Neural-network predictions for possibly hypothetical materials (not calculations).

With ML-r2SCAN, we obtain for Ca1 S12 V2 W4(101̄2) in P3̄1m, #162 an E_surf of 0.65 J m-2.

With ML-HSE06, we obtain for Bi2 Fe1 Ru1 Sr1 in C2/m, #12 an estimated band gap E_g of 0.00 eV.

With ML-r2SCAN, we obtain for Ba1 Cu1 Ni1 P2 in P6mm, #183 a ΔH_f of -0.70 eV/atom.

With ML-HSE06, we obtain for Ca1 Mo2 P2 in P6̄m2, #187 an estimated band gap E_g of 0.00 eV.

With ML-r2SCAN, we obtain for CuSbTe₂ (copper antimony ditelluride) in R3m, #160 a bulk modulus of 48.2 GPa.

Calculations on Ag1 Cu1 Hg1 S4 Si1 in I4̄, #82 with ML-r2SCAN yield an effective hole mass of 1.19 mₑ.

Calculations on W on Bi's site in Sr4Yb8Bi7As in R3 with ML-HSE06 (remark: further charges may be stable) yield a (1-/0) acceptor level above the valence band of 0.56 eV.

With ML-r²SCAN+rVV10, we obtain for Ag1 Cu1 Mg1 Si1 Te4 in Pc, #7 a bulk modulus of 48.5 GPa.

Calculations on O64 Pd1 Si24 Ti7 in Cm, #8 with ML-HSE06 yield an estimated band gap E_g of 3.10 eV.

Calculations on the InGaP (12.5% In)/In₀.₁₂₅Al₀.₃₁₂₅Ga₀.₅₆₂₅As interface, coherently strained to (001)-oriented Si₀.₂₅Ge₀.₇₅ with ML-HSE06 + spin-orbit coupling (remark: this method failed a lab check) yield a ΔE_v (In₀.₁₂₅Ga₀.₈₇₅P relative to In₀.₁₂₅Al₀.₃₁₂₅Ga₀.₅₆₂₅As) of -0.26 eV.

Calculations on Au15 La1 Mn2(011̄2) in R3̄m, #166 with ML-r2SCAN yield an E_vac − E_F of 4.67 eV.

Calculations on NiNb2O6 in P-1 with ML-r²SCAN+U yield a CBM effective mass of 2.8 mₑ.